Estimated by a model fitted to DFT

bixbyite In2O3 (space group Ia-3), Cu on In's site next to Y on In's site
functional: ML-predicted hybrid DFT (HSE06)
remark: shallow levels aren't counted
(1-/2-) CTL above the VBM: 1.86 eV

alpha-Al2O3 (space group R-3c), Ca on Al's site next to interstitial Cl
functional: ML-estimated hybrid DFT (HSE06)
pairing energy (Ca<sub>Al</sub><sup>1+</sup> + Cl<sub>i</sub><sup>1+</sup> ⇌ (Ca<sub>Al</sub>–Cl<sub>i</sub>)<sup>2+</sup>, energy cost of separating the pair): 0.78 eV

TiO2 (space group I41/amd), Mo migration by the interstitial mechanism, anatase, charge +2
functional: ML-predicted DFT (r2SCAN)
migration barrier: 1.45 eV

monoclinic ZrO2 (space group P21/c), Sc on Zr's site next to interstitial Cu
functional: ML-predicted hybrid DFT (HSE06)
pairing energy (Sc<sub>Zr</sub><sup>1-</sup> + Cu<sub>i</sub><sup>2+</sup> ⇌ (Sc<sub>Zr</sub>–Cu<sub>i</sub>)<sup>1+</sup>, energy cost of separating the pair): 0.76 eV

rutile SnO2 (space group P42/mnm), Ca on Sn's site next to Sb on Sn's site
functional: ML-estimated hybrid DFT (HSE06)
remark: shallow levels aren't counted
acceptor ionization energy (0/1-): 0.88 eV

monoclinic HfO<sub>2</sub> (space group #14), Co<sub>i</sub>-Sc<sub>Hf</sub>
functional: ML-estimated hybrid DFT (HSE06)
remark: shallow levels aren't counted
(2+/1+) CTL below the CBM: 4.04 eV

ZrSiO4 (space group I41/amd), Mn on Zr's site next to Sn on Zr's site
functional: estimated hybrid DFT (HSE06)
pairing energy (Mn<sub>Zr</sub><sup>2+</sup> + Sn<sub>Zr</sub><sup>0</sup> ⇌ (Mn<sub>Zr</sub>–Sn<sub>Zr</sub>)<sup>2+</sup>, energy cost of separating the pair): -0.04 eV

wurtzite GaN (space group #186), Sr<sub>Ga</sub>-S<sub>N</sub>
functional: estimated hybrid DFT (HSE06)
pairing energy (S<sub>N</sub><sup>1+</sup> + Sr<sub>Ga</sub><sup>0</sup> ⇌ (S<sub>N</sub>–Sr<sub>Ga</sub>)<sup>1+</sup>, energy cost of separating the pair): 0.14 eV

monoclinic ordered Hf<sub>0.5</sub>Zr<sub>0.5</sub>O<sub>2</sub> (space group #7), S<sub>O</sub>-Al<sub>Hf</sub>, ordered alloy structure
functional: estimated hybrid DFT (HSE06)
pairing energy (E<sub>F</sub> at the CBM, energy cost of separating the pair): 0.97 eV

rhombohedral AlLaO<sub>3</sub> (space group #167), Mg<sub>Al</sub>-Ge<sub>La</sub>
functional: ML-predicted hybrid DFT (HSE06)
pairing energy (Ge<sub>La</sub><sup>1+</sup> + Mg<sub>Al</sub><sup>1-</sup> ⇌ (Ge<sub>La</sub>–Mg<sub>Al</sub>)<sup>0</sup>, energy cost of separating the pair): 0.5 eV

zinc-blende GaP (space group F-43m), Se on P's site next to interstitial Mn
functional: ML-predicted hybrid DFT (HSE06)
pairing energy (neutral defects, energy cost of separating the pair): 0.54 eV

zincblende InP, Mg<sub>In</sub>-B<sub>In</sub>
functional: ML-hybrid DFT (HSE06)
pairing energy (B<sub>In</sub><sup>0</sup> + Mg<sub>In</sub><sup>1-</sup> ⇌ (B<sub>In</sub>–Mg<sub>In</sub>)<sup>1-</sup>, energy cost of separating the pair): 0.02 eV

β-Si<sub>3</sub>N<sub>4</sub>, P<sub>Si</sub>-Cd<sub>Si</sub>
functional: estimated hybrid DFT (HSE06)
remark: shallow levels aren't counted
(3-/5-) CTL above the VBM: 5.78 eV

diamond cubic Si (space group Fd-3m), interstitial Cl next to interstitial Fe
functional: ML-hybrid DFT (HSE06)
remark: shallow levels aren't counted
(2+/1+) CTL above the VBM: 0.14 eV

diamond-cubic Ge (space group #227), F<sub>i</sub>-Ti<sub>Ge</sub>
functional: ML-estimated hybrid DFT (HSE06)
pairing energy (neutral defects, energy cost of separating the pair): 0.5 eV

cubic ZnTe (space group #216), Pd diffusing interstitially, zinc-blende, q = 0
functional: ML-DFT (r2SCAN)
migration barrier: 0.42 eV